formula & space group & case & theory & remark & result \\
\hline
aluminum(111) on top of magnesium tungstate ($\bar{1}$11) (wolframite structure) & - & - & ML-r2SCAN+rVV10 & this method failed a lab check & work of separation 0.87 J/m² \\
LaYO3/KTaO3 on KTaO3(001) & - & - & an ML model of a dielectric-dependent hybrid with spin–orbit coupling & this method failed a lab check & hole barrier from the first layer into the second 0.03 eV \\
LaRhPdIn$_{2}$ intermetallic & No. 123 & - & ML-r2SCAN & - & plasma frequency 3.97 eV \\
P4132 Nb3Al2C(100) on P-3m1 Sm2O2S(0001) & - & - & ML-r2SCAN+rVV10 with HSE06 band edges & this method failed a lab check; 4f levels left out & electron barrier 0.94 eV \\
CuPd(110) on top of barium oxide (110) (rock salt structure) & - & - & ML-r2SCAN+rVV10 & this method failed a lab check & work of separation 1.30 J/m² \\
Ti$_{2}$Ru$_{2}$Ga intermetallic & No. 127 & - & ML-r2SCAN & - & shear modulus 73 GPa \\
Tb$_{8}$Pt$_{2}$IrO$_{20}$ (terbium platinum iridium oxide) & No. 12 & - & ML-r2SCAN+U & - & shear modulus 70 GPa \\
PbZr$_{0.75}$Sn$_{0.25}$O$_{3}$/Ba$_{0.5}$Sr$_{0.5}$HfO$_{3}$ interface on PbZr$_{0.75}$Sn$_{0.25}$O$_{3}$(001) & - & - & an ML model of a dielectric-dependent hybrid with spin–orbit coupling & this method failed a lab check & hole barrier from the first layer into the second 1.08 eV \\
bilayer Nb2GeTe4 & - & - & ML-r2SCAN+rVV10 & this method failed a lab check & work of separation 0.328 J/m² \\
W7Mo24Pt & Fm-3m & - & ML-r2SCAN & - & shear modulus 130 GPa \\
amorphous Ge43Te47S10 & - & - & ML-r2SCAN with HSE06's shift & a learned potential made the glass; this method failed a lab check & estimated Tauc gap 0.44 eV \\
Li$_{4}$FeNb$_{3}$P$_{12}$ (lithium iron niobium phosphide) & No. 146 & - & ML-HSE06 & - & estimated band gap 0.00 eV \\
MnSnGe$_{2}$S$_{8}$ & No. 11 & 300 K & ML-r2SCAN+rVV10 & - & isotopically pure lattice thermal conductivity 5.9 W/(m K) \\
Si$_{0.09375}$Ge$_{0.90625}$/Si$_{0.5}$Ge$_{0.5}$ interface on Si$_{0.625}$Ge$_{0.375}$(001) & - & - & ML-HSE06 with spin–orbit coupling & this method failed a lab check & electron barrier from the first layer into the second -0.17 eV \\
gruzdevite (Cu$_{6}$Hg$_{3}$Sb$_{4}$S$_{12}$) & - & - & ML-r2SCANh & without LO-TO splitting & highest zone-center phonon frequency 349 cm⁻¹ \\
lead(110)/1L MoSSe (S side down) & - & - & ML-r2SCAN+rVV10 & - & unrelaxed work of separation 0.48 J/m² \\
Cu$_{2}$In$_{4}$Pd intermetallic & No. 186 & - & ML-r2SCAN & - & bulk modulus 85 GPa \\
ordered Ga$_{0.125}$Al$_{0.875}$N & No. 8 & $\mathrm{Mg_{Ga}}$ defect & ML-HSE06 & further charges may be stable & transition level above valence band (0/-1) 0.67 eV \\
film of BeCu on SiGe(110) & - & - & ML-r2SCAN with HSE06 band edges & this method failed a lab check & electron barrier 0.65 eV \\
P$_{2}$AsSi & No. 57 & - & ML-r2SCAN & - & formation energy -0.07 eV per atom \\
MgZn$_{3}$Se$_{2}$S$_{2}$ & No. 42 & - & ML-HSE06 & - & estimated band gap 2.99 eV \\
amorphous scandium titanium hafnium oxide (Sc$_{0.49}$Ti$_{0.3}$Hf$_{0.21}$O$_{1.755}$) & - & - & ML-r2SCAN & a learned potential made the glass & static dielectric constant 22.9 \\
bilayer MgAl$_{2}$Te$_{4}$ & - & - & ML-r2SCAN+rVV10 & this method failed a lab check & work of separation 0.226 J/m² \\
PdNb2O6 & Pmna & - & ML-HSE06 & - & electronic permittivity 5.37 \\
Ba4TlGa5B4Mo4 & Immm & - & ML-r2SCAN & - & formation energy -0.31 eV per atom \\
Pr$_{3}$Tm$_{2}$Ru$_{2}$ intermetallic & No. 15 & - & ML-r2SCAN & - & plasma frequency 2.02 eV \\
RbY$_{3}$Hf$_{2}$O$_{9}$ (rubidium yttrium hafnium oxide) & No. 11 & - & ML-r2SCAN+rVV10 & - & formation energy -3.69 eV per atom \\
amorphous Co-B-W alloy (17 at.% B and 7 at.% W, balance Co) & - & - & ML-r2SCAN & a learned potential made the glass & density 9.64 g/cm³ \\
MgHfTeO6 & P21/c & (10-2) surface & ML-r2SCAN & - & surface energy 1.22 J/m² \\
Ca2PtHfSi2O10 & P-1 & - & ML-r2SCAN & - & bulk modulus 124 GPa \\
Zn$_{2}$OS & No. 122 & $\mathrm{Th_{S}}$ defect & ML-r2SCAN with HSE06 band edges & further charges may be stable & transition level above valence band (+1/0) 2.27 eV \\
silver thiophosphate (110) covered by iridium oxide (101) & - & - & ML-r2SCAN+rVV10 with HSE06 band edges & this method failed a lab check & electron barrier 1.35 eV \\